A fitted model's guesses:

| Formula | Symmetry | Method | Result |
|---|---|---|---|
| tetragonal Mg2Rh5BeB2 | P4/mbm | ML-r2SCAN | ε_2 at 3 eV excluding the intraband (Drude) term 10.8 |
| orthorhombic rubidium difluoroiodate | Pca21 | ML-r2SCAN | c_v at 298 K 0.447 J g⁻¹ K⁻¹ |